Predictions of a model fitted to DFT for possibly hypothetical materials (not first-principles results):

TiSnTe6 (space group C2/m) by ML-r²SCAN -> electron effective mass m* 0.29 m₀
zirconium (space group P63/mmc), dilute Pd solute by ML-r²SCAN -> solution energy E_sol (elemental solute reference) -0.47 eV
Hf3CoGe3 (space group C2/m), (100) surface by an ML model of the study of adsorption in HSE06+D4 (starting from r2SCAN's structures) -> adsorption energy ΔE_H calculated with HSE06+D4 -1.18 eV
BaHf0.75Ti0.25O3/Sr0.5Pb0.5TiO3 on Ba0.5Ca0.5Zr0.25Hf0.75O3(001) by an ML model of a dielectric-dependent hybrid + spin-orbit coupling (remark: this method failed a lab check) -> conduction band lineup (Sr0.5Pb0.5TiO3 measured from BaHf0.75Ti0.25O3) -0.78 eV
In7IrTaO8 (space group F-43m) by ML-r²SCAN -> ω_p 1.23 eV
Re2Co5Pd8 (space group I4/m) by ML-r²SCAN -> G 84 GPa
ordered AgIn0.5Ga0.5S2 (space group I-4), In monovacancy (V_{In}) by ML-r2SCAN+rVV10 with HSE06 band edges (remark: further charges may be stable) -> (0/−) CTL above the VBM 0.79 eV
ZnInAsTe (space group Pca21) by ML-r²SCAN -> high-frequency dielectric constant ε_∞ (r2SCAN) 9.8